ML-DFT (r2SCAN) predicts that CsMgRuBi₂ [P4₂/mmc] has a bulk modulus of 29.7 GPa.

ML-r²SCAN+rVV10 gives the (10-1) surface of K4CeTeSe3 [P21] an ionization energy of 3.87 eV.

ML-r²SCAN+rVV10 predicts that GaSn₄Bi₂Sb₇Pd₆ [P1] has a ΔH_f of -0.27 eV atom⁻¹.

ML-DFT (r2SCAN) predicts that a neutral vacancy on the selenium sublattice (V_{Se}) in KAsSe₂ [Cc] (Se-rich) has a formation energy of 1.09 eV.

ML-r²SCAN+rVV10 predicts that Ru(0001)/Ti-terminated tetragonal perovskite-type PbTiO₃(100) (remark: this method failed a lab check) has a W_sep of 1.96 J/m².

ML-DFT (r2SCAN) predicts that a solid solution of phosphorus in palladium at a temperature of 600 K has a grain-boundary segregation free energy ΔG_seg of -1.29 eV.

ML-DFT (r2SCAN) predicts that Sr5Fe2CoO10 [Pm] has a bulk modulus of 118 GPa.

ML-r²SCAN+rVV10 gives Pnma Pt2Ge3(100) on F-43m InP(110) (remark: this method failed a lab check) a W_sep of 1.60 J/m².